Every entry in this file is a machine-learned estimate of what the listed functional would return, not a calculated or measured result. Some random noise has been added.

We consider the 1NN complex of a single As atom replacing P with one N atom in place of a host P atom in InP (F-43m), for which the ML-predicted HSE06 neutral-pair binding energy (positive when the pair is more stable than its separate neutral parts) is 0.6 eV.
In this work, the pair binding energy (energy of the isolated neutral defects minus that of the neutral pair) for the first-neighbour pair formed by one Ge atom in place of a host B atom and the N_i defect in zinc-blende BAs at the ML-predicted HSE06 level is about 1.2 eV.
In this work, the pair stabilization energy (energy saved by combining two neutral defects into a neutral complex) for the vanadium-on-Te substitution in the first coordination shell of Na at a site normally held by Te in monolayer MoTe2 at the ML-predicted HSE06 level is about 0.41 eV.
With exchange and correlation described by ML-predicted HSE06, the neutral-state binding energy for the Br_N substitutional defect adjacent to a vacancy left by a missing N atom in AlN (P63mc) is about 1.9 eV.
We report the ML-predicted HSE06 defect binding energy (pair and separate parts all uncharged, positive means bound) for W on the B sublattice in the first coordination shell of one Mn atom in an interstitial position in BN (F-43m) as 0.79 eV.
For the nearest-neighbour pair of the B_i defect and an extra O atom between lattice sites in Y2O3, the neutral-state binding energy expected from ML-predicted HSE06 is 6.49 eV.
Modelling the Ni interstitial as a nearest neighbour of F occupying one Sb site in zinc-blende GaSb with ML-predicted HSE06, one finds that the binding energy (energy released when two neutral defects form a neutral pair) is 1.43 eV.
